Surrogate-model predictions for possibly hypothetical materials (not first-principles results):

Ca3Fe2Ge3S12 (space group Ia-3d, No. 230) by ML-r²SCAN+U and HSE06 → static dielectric constant 13.5
monoclinic Ir4Si5(001)/cubic ZnGa2O4(100) by ML-r²SCAN+rVV10 with HSE06 band edges (remark: this method failed a lab check) → n-type Schottky barrier 0.64 eV
Cu3Nb (space group Pmmn, No. 59), (0 0 1) surface plane by an ML model of the study of adsorption in HSE06 (starting from r²SCAN+rVV10's structures) → E_ads(S) from HSE06 -2.31 eV
Sr0.5Pb0.5Sn0.75Ti0.25O3/LaGa0.5Sc0.5O3 on SrTiO3(001) by an ML model of a dielectric-dependent hybrid + SOC (remark: this method failed a lab check) → conduction band step from the first layer to the second layer 1.99 eV